ML-r²SCAN+rVV10 gives a-Ge37Te30S33 (remark: a learned potential made the glass) a tensile modulus of 22.6 GPa.
ML-r²SCAN with HSE06 band edges predicts that a substitutional Ge impurity at the As site (GeAs) in BeSiAsP (I212121) (remark: further charges may be stable) has a trap level E_t − E_v (0/-1) of 0.49 eV.
ML-DFT (r2SCAN) predicts that the Co4NbHf5Ge (101) surface (Pnma) has an E_vac − E_F of 3.88 eV.
ML-r²SCAN+rVV10 predicts that ordered AlSe0.5Te0.5 (R3m) has a K_0 of 27.7 GPa.
ML-r²SCAN+rVV10 gives amorphous B74Pd26 oxide (remark: a learned potential made the glass) a ρ of 3.14 g/cc.
ML-r²SCAN+U predicts that the CoCa2SbO6 (001) surface (P21/c) (from the bulk band edges) has an ionization potential (IP) of 4.96 eV.
ML-DFT (r2SCAN) gives a neutral Ta vacancy in Ta7Mn2NbPt10 (I41md) (Ta-rich) a formation energy of 1.94 eV.
ML-HSE06 on a learned potential's paths predicts that interstitial Ba diffusion in barium titanium oxide (R-3) (ion charge: 2, path: the easiest) has an activation energy for migration of 0.45 eV.
ML-r²SCAN, quasi-harmonic to first order gives AlSc4Co (I4/mmm) a direction-averaged linear expansion coefficient α_L(300 K) computed with the r2SCAN functional of 11.0 10⁻⁶/K.
ML-r²SCAN+rVV10 predicts that a-As10Ga2S88 (remark: a learned potential made the glass) has a per-atom formation energy of 0.02 eV per atom.
ML-PBEsol + spin-orbit coupling gives Be3Ho3LiSi3C6 (P-6m2) a room-temperature resistivity of 23.0 μΩ cm.
ML-HSE06 + spin-orbit coupling gives In0.25Ga0.75As0.25Sb0.75/In0.5625Al0.4375As on GaSb(110) (remark: this method failed a lab check) a valence-band offset (In0.25Ga0.75As0.25Sb0.75 minus In0.5625Al0.4375As) of 0.63 eV.